ML-r2SCAN shifted to the HSE06 gap+SOC gives Ba₂TeF₂ (P1̄) a real part of the refractive index for E ∥ c at 589 nm of 2.15.
ML-r2SCAN shifted to the HSE06 gap gives AgBa₅AuN₃F₅ (Pnma) a real part of the refractive index for E ∥ c at 589 nm of 2.28.
ML-r2SCAN+U shifted to the HSE06 gap gives AgCoRhCl6 (P312) a real part of the refractive index for E ∥ c at 589 nm of 2.22.
ML-r2SCAN+rVV10 shifted to the HSE06 gap gives CaPbSe₂ (R3̄m) a real part of the refractive index for E ∥ c at 589 nm of 3.19.
ML-r2SCAN+rVV10 shifted to the HSE06 gap predicts that Sr2InGaO5 (Cmc21) has a real part of the refractive index for E ∥ c at 589 nm of 1.93.
ML-r2SCAN shifted to the HSE06 gap gives KLiTiO₃ (Cmcm) a real part of the refractive index for E ∥ c at 589 nm of 1.93.
ML-r2SCAN+U shifted to the HSE06 gap gives SrZnCoF₆ (P312) a real part of the refractive index for E ∥ c at 589 nm of 1.46.
ML-r2SCAN+rVV10 shifted to the HSE06 gap predicts that CsNaPtAs₂ (Cmcm) has a real part of the refractive index for E ∥ c at 589 nm of 4.10.
ML-r2SCAN shifted to the HSE06 gap gives CaZrWO₆ (P3̄1c) a real part of the refractive index for E ∥ c at 589 nm of 1.98.
ML-r2SCAN shifted to the HSE06 gap predicts that K₂Mo₅As₂Au₂O₂₂ (R3̄) has a real part of the refractive index for E ∥ c at 589 nm of 2.17.
ML-r2SCAN+rVV10 shifted to the HSE06 gap predicts that Li3I2Cl (P-3m1) has a real part of the refractive index for E ∥ c at 589 nm of 1.94.
ML-r2SCAN shifted to the HSE06 gap+SOC predicts that RbKYb₂P₂ (P4mm) has a real part of the refractive index for E ∥ c at 589 nm of 2.63.
ML-r2SCAN shifted to the HSE06 gap predicts that AgGeP₈Au₃ (I4₁/a) has a real part of the refractive index for E ∥ c at 589 nm of 4.77.
ML-r2SCAN+rVV10 shifted to the HSE06 gap predicts that NaSrBiI₆ (P312) has a real part of the refractive index for E ∥ c at 589 nm of 2.36.
ML-r2SCAN shifted to the HSE06 gap predicts that BaCa₃ZrAg₂F₁₆ (P6̄m2) has a real part of the refractive index for E ∥ c at 589 nm of 1.68.
ML-r2SCAN shifted to the HSE06 gap+SOC predicts that KRbAl₂Po₄ (Cm) has a real part of the refractive index for E ∥ c at 589 nm of 3.10.
ML-r2SCAN+U shifted to the HSE06 gap gives Mg11Co2O13 (Immm) a real part of the refractive index for E ∥ c at 589 nm of 1.77.
ML-r2SCAN+rVV10 shifted to the HSE06 gap gives Tl₄YLu₃S₈ (R3̄m) a real part of the refractive index for E ∥ c at 589 nm of 2.83.
ML-r2SCAN+rVV10 shifted to the HSE06 gap gives GeSnS2 (Pmc21) a real part of the refractive index for E ∥ c at 589 nm of 4.14.
ML-r2SCAN shifted to the HSE06 gap predicts that RbCaAsO₄ (P4bm) has a real part of the refractive index for E ∥ c at 589 nm of 1.66.
ML-r2SCAN+rVV10 shifted to the HSE06 gap gives Na3V3Zn3P2Se3O12 (I-4) a real part of the refractive index for E ∥ c at 589 nm of 1.94.
ML-r2SCAN+rVV10 shifted to the HSE06 gap gives Ba₃Sr₃Sb₄As₂ (P6̄2m) a real part of the refractive index for E ∥ c at 589 nm of 4.39.
ML-r2SCAN shifted to the HSE06 gap gives CsRb6BiO6 (R-3m) a real part of the refractive index for E ∥ c at 589 nm of 1.92.
ML-r2SCAN+rVV10 shifted to the HSE06 gap predicts that SnGe6O8 (R-3) has a real part of the refractive index for E ∥ c at 589 nm of 2.31.